Machine-learning estimates, not calculations

Compound & Method & Work of separation [J/m²] \\
\hline
BeS(110) (F-43m) covered by C(111) (Fd-3m) & ML-r2SCAN+rVV10 & 1.78 \\